Values estimated by a neural network (not calculations).

Crystal	Space group	System	Method	Remark	Result
Dy2O3	P-3m1	substitutional Zr impurity at the Dy site (ZrDy), in the growth that favours it most	ML-r2SCAN with HSE06 band edges	further charges may be stable	defect formation energy with EF halfway between the VBM and CBM -0.7 eV
Cs2LiGaF6	P-3m1	-	ML-HSE06	-	electronic dielectric constant 2.1
amorphous GeSiAsS (atomic ratio Ge:Si:As:S = 19:15:29:37)	-	-	ML-HSE06	a learned potential made the glass	predicted electronic band gap ignoring tail states 2.1 eV
beta-ZnMoO4	-	Zn vacancy hopping, ion charge: 2, path: the easiest	ML-r2SCAN on a learned potential's paths	-	Em 1.2 eV
CuAsS2	Pna21	(100) surface	ML-r²SCAN	-	surface energy per unit area 0.2 J m-2
Sn3GeSe4	Pm	substitutional I impurity at the Se site (ISe), in the growth that favours it most	ML-r2SCAN+rVV10 with HSE06 band edges	further charges may be stable	defect formation energy with EF halfway between the VBM and CBM 1.1 eV
amorphous SbTeSe (atomic ratio Sb:Te:Se = 17:41:42)	-	-	ML-r2SCAN+rVV10	a learned potential made the glass	elastic modulus 19 GPa
TlTaSBr4	C2	-	ML-r2SCAN+rVV10	-	electron band mass 1.2 mₑ